Machine-learning estimates for known or invented materials:

compound & space group & system & theory & specific surface energy [J/m^2] \\
\hline
tetragonal MoNbO$_4$ (100) & I4$_1$md & - & ML-r²SCAN & 0.95 \\
tetragonal La$_2$N$_3$NiPZr (001) & P4/nmm & - & ML-r²SCAN & 0.97 \\
tetragonal As$_2$BeSn (101) & I$\bar{4}$2d & - & ML-r²SCAN & 0.92 \\
monoclinic Pd$_3$Pt$_4$V$_2$ (110) & C2/m & - & ML-r²SCAN & 2.07 \\
rhombohedral Mo$_2$O$_{15}$W$_3$ (11$\bar{2}$3) & R3c & - & ML-r²SCAN+U+rVV10 & 0.69 \\
monoclinic KSe$_4$Si$_2$ (110) & C2/m & - & ML-r²SCAN+rVV10 & 0.21 \\
triclinic Cr$_2$Ru$_2$S$_2$Sc$_8$Zn (110) & P$\bar{1}$ & - & ML-r²SCAN & 1.27 \\
tetragonal Ag$_2$Ba$_2$NiO$_2$Se$_2$ (310) & I4/mmm & - & ML-r²SCAN & 0.61 \\
Ag3Ga2AlSe6 & I-4 & (100) surface & ML-r²SCAN+rVV10 & 0.64 \\
orthorhombic nitrogen dioxide (101) & Pnma & - & ML-r²SCAN+rVV10 & 0.16 \\
orthorhombic GePb$_3$Se$_8$ (011) & Immm & - & ML-r²SCAN & 0.16 \\
trigonal AlFe$_3$Si$_2$ (01$\bar{1}$5) & P$\bar{3}$m1 & - & ML-r²SCAN & 2.40 \\
monoclinic CCo$_2$Ga$_2$La$_2$ (100) & C2/m & - & ML-r²SCAN & 1.30 \\
tetragonal AmLa$_4$N$_5$ (211) & I4 & - & ML-LDA & 1.04 \\
trigonal AuB$_2$Mo (11$\bar{2}$0) & P3m1 & - & ML-PBEsol & 2.08 \\
cubic Ag$_2$AuSc (110) & Fm$\bar{3}$m & - & ML-r²SCAN & 1.14 \\
Ni2Si & Pnma & (102) surface & ML-r²SCAN & 1.95 \\
FeCoB3 & Cmcm & (010) surface & ML-r²SCAN & 2.03 \\
monoclinic SSeSr (11$\bar{1}$) & P2$_1$/c & - & ML-r²SCAN & 0.39 \\
orthorhombic BaSe$_3$Zn$_2$ (110) & Pmn2$_1$ & - & ML-r²SCAN+rVV10 & 0.53 \\
tetragonal BaCd$_2$O$_8$V$_2$ (101) & I4$_1$/acd & - & ML-r²SCAN+U & 0.75 \\
In2Sc4Se9 & P-3c1 & (01-11) surface & ML-r²SCAN+rVV10 & 0.62 \\
orthorhombic Au$_5$Ca$_6$P (001) & Immm & - & ML-r²SCAN & 0.67 \\
trigonal Ga$_2$Hf$_2$MgSe$_8$ (10$\bar{1}$0) & P$\bar{3}$m1 & - & ML-r²SCAN+rVV10 & 0.59 \\